# Neural-network predictions for possibly hypothetical materials

Q: What does ML-r2SCAN+rVV10 give for Cmcm SrSn(010) on Fd-3m Si(100), fit 4 (remark: this method failed a lab check)?
A: The work of separation is 1.35 J/m².

Q: What does ML-r2SCAN+rVV10 give for Sn(100)/PdP2O6(010), coincidence cell 2 (remark: this method failed a lab check)?
A: The work of separation is 0.77 J/m².

Q: What does ML-r2SCAN+rVV10 give for Co2MnSi(111)/Nb6O(0001) (P-31c) (remark: this method failed a lab check)?
A: The work of separation is 5.08 J/m².

Q: What does ML-r2SCAN+rVV10 give for Sn(100)/ZnGa2O4(100) (remark: this method failed a lab check)?
A: The work of separation is 1.25 J/m².

Task: estimate the ML-r2SCAN+rVV10 result for I4/mcm Ta2B(001) on Pa-3 MgSe2(110) (remark: this method failed a lab check).
Answer: work of separation 3.27 J/m²

Task: estimate the ML-r2SCAN+rVV10 result for NaLuS2(0001)/CuInSe2(103) (remark: this method failed a lab check).
Answer: work of separation 0.39 J/m²

Task: estimate the ML-r2SCAN+rVV10 result for KNiF3(100)/6H SiC(0001)B (remark: this method failed a lab check).
Answer: work of separation 2.34 J/m²

Q: What does ML-r2SCAN+rVV10 give for NiSb(10-10)/GaP(100) (remark: this method failed a lab check)?
A: The work of separation is 1.42 J/m².

Task: estimate the ML-r2SCAN+rVV10 result for Pd(110)/hexagonal MoTe2(0001) (remark: this method failed a lab check).
Answer: work of separation 1.65 J/m²

Task: estimate the ML-r2SCAN+rVV10 result for Im-3m Ta(110) on C2/m Y2Si2O7(110) (remark: this method failed a lab check).
Answer: work of separation 1.52 J/m²

Task: estimate the ML-r2SCAN+rVV10 result for Al(111)/La2O2Se(01-11) (remark: this method failed a lab check).
Answer: work of separation 0.83 J/m²

Q: What does ML-r2SCAN+rVV10 give for ZrPtGe(001)/RbHoSe2(10-14), coincidence cell 3 (remark: this method failed a lab check)?
A: The work of separation is 1.11 J/m².

Q: What does ML-r2SCAN+rVV10 give for hexagonal GaN(11-20)/YGa2(10-11) (remark: this method failed a lab check)?
A: The work of separation is 1.94 J/m².

Q: What does ML-r2SCAN+rVV10 give for P2/c NiWO4(010) on R-3m B(10-11) (remark: this method failed a lab check)?
A: The work of separation is 2.37 J/m².

Q: What does ML-r2SCAN+rVV10 give for P6/mmm ThNi2(0001) on Imm2 Cu2GeTe3(010) (remark: this method failed a lab check)?
A: The work of separation is 2.07 J/m².

Q: What does ML-r2SCAN+rVV10 give for FeAl3Si2(001)/AgGaTe2(101) (remark: this method failed a lab check)?
A: The work of separation is 1.43 J/m².